Learned estimates of DFT results.

RbCu2Ga3O6 (space group R-3m) | ML-r2SCAN | modulus of elasticity in shear 65 GPa